Output of a DFT surrogate for known or invented materials:

We ran ML-r²SCAN+rVV10 with HSE06 band edges on a Cu3Au(111) contact to single-layer HfS2 (remark: this method failed a lab check) and found that its n-type Schottky barrier height is 0.27 eV.

When the (21-31) surface of AgReF6 (space group R-3) (from the bulk band edges) is calculated with ML-r²SCAN, the valence band maximum below the vacuum level is 6.86 eV.

When Cs2TiSeS2 (space group Cmcm, #63) is calculated with ML-r²SCAN+rVV10, the electron effective mass m* is 1.07 m_e.

We ran ML-r²SCAN and r²SCAN+rVV10 on Cs2Te3 (space group Cmc21, #36) and found that its static dielectric constant is 10.3.

When Co3Lu deposited on a-SiO2 is calculated with ML-r²SCAN (remark: a learned potential made the glass; this method failed a lab check), the Φm,eff is 3.52 eV.

When Sn4PoSe3 (space group Pm, #6) (at 300 K) is calculated with ML-r²SCAN+rVV10, the isotopically pure lattice thermal conductivity is 1.22 W m-1 K-1.

We ran ML-r²SCAN+rVV10 with HSE06 band edges on a Zn monovacancy (VZn) in ZnSnSbN (space group Cc, #9) (in the growth that favours it most) (remark: further charges may be stable) and found that its defect formation energy E^f for a mid-gap Fermi level is 1.76 eV.

When PrFeB4 (space group I4/mmm, #139) is calculated with ML-HSE06 (remark: 4f levels left out), the predicted bandgap energy is 0.00 eV.